Estimated by a model fitted to DFT

AlN in #186, migration of the Co interstitial, wurtzite, q=+3 | ML-estimated HSE06 | migration barrier 2.88 eV
monoclinic ZrO2 in P21/c, Be on Zr's site next to interstitial O | ML-HSE06 (remark: shallow levels aren't counted) | (0/−2) transition level above the valence band 1.92 eV